Learned estimates of DFT results for possibly hypothetical materials (not first-principles results)

When NaLiV3HO6 in R3 is calculated with ML-r2SCAN meta-GGA, the mean atomic volume is 9.48 A^3/atom.
When EuSiP2O8 in C2/m is calculated with ML-r2SCAN meta-GGA, the VB1–VB2 splitting in the spin channel of the VBM is 0.002 eV.
When Co42Ga3ZnGe2 in I2_12_12_1 is calculated with ML-r2SCAN meta-GGA, the energy by which FM order is favored over the best competing order is 81 meV per magnetic atom.
When NaSCN in Pnma is calculated with ML-r2SCAN + spin-orbit coupling, the linear spin-splitting coefficient for holes is 0.0000 eV Å.